| Crystal | Space group | Theory | Remark | Result |
|---|---|---|---|---|
| amorphous SiO₂/HfO₂ gate stack with 75% U–25% Ga oxide dipole layer | - | ML-r²SCAN | a learned potential made the glass; this method failed a lab check; the HfO2 is largely crystalline | threshold shift -0.13 V |
| NiFeNbO₅ | #15 | ML-r2SCAN+U | without LO-TO splitting | highest zone-center phonon frequency 833 cm-1 |
| F-43m zinc selenide (110)/Ibam Ba₂ZnAs₂ (010) stack | - | ML-r2SCAN+rVV10 | this method failed a lab check | work of separation 0.6 J/m² |
| In₀.₃₁₂₅Ga₀.₆₈₇₅As₀.₇₅Sb₀.₂₅–Al₀.₁₂₅Ga₀.₈₇₅As₀.₁₈₇₅Sb₀.₈₁₂₅ heterointerface on InP(001) | - | ML-HSE06 + SOC | this method failed a lab check | hole barrier from the first layer into the second -0.4 eV |